Surrogate-model predictions

At the ML-predicted r2SCAN level, migration of the Zn_{C}–V_{C} pair in hexagonal silicon carbide (space group P6₃mc, no. 186) (4H, doubly positive) shows a migration barrier of 4.47 eV.
At the ML-predicted r2SCAN level, Re migration by the interstitial mechanism in HfO2 (space group P21/c) (monoclinic, charge +3) shows a migration barrier of 3.22 eV.